Surrogate-model predictions

ML-estimated HSE06 predicts that Ta on Hf's site next to interstitial Cu in m-HfO2 has a binding energy (positive if they attract) (Fermi level at the conduction band's bottom) of 0.28 eV.